Learned estimates of DFT results for possibly hypothetical materials.

ML-DFT-r2SCAN run on largely disordered Al3Cd/HfO2 stack (remark: a learned potential made the glass) finished: rigid work of separation = 1.99 J m-2
ML-r2SCAN+rVV10 run on Y2ScSe2Cl5 (R-3m) finished: effective mass of electrons = 1.88 m_e
ML-DFT-r2SCAN run on Ti-Y-O glass (cation ratio Ti:Y = 73:27) (remark: a learned potential made the glass) finished: static relative permittivity ε_r = 27.4
ML-r2SCAN+rVV10 with HSE06 band edges run on MgGeAs2(100)/AlSb(110) heterostructure finished: band offset VBM(film) − VBM(substrate) = -0.17 eV
ML-DFT-r2SCAN run on ErMnGa2 (Cmcm) (remark: without LO-TO splitting) finished: highest optical phonon frequency at Γ = 240 cm-1
ML-r2SCAN+rVV10 run on P63cm GdInO3(11-20) on Fm-3m LiH(100) (remark: this method failed a lab check) finished: work of separation W_sep = 1.00 J m-2
ML-r2SCAN+rVV10 run on tantalum-nitrogen-hydrogen glass (65 at.% Ta, 23 at.% N and 12 at.% H, mass density 2.310 g cm⁻³) (remark: a learned potential made the glass) finished: energy of formation = -0.43 eV per atom
ML-RPBE run on CaLa24Mg6Al2 (I-42m), (102) surface finished: DFT-RPBE COOH adsorption energy = -2.31 eV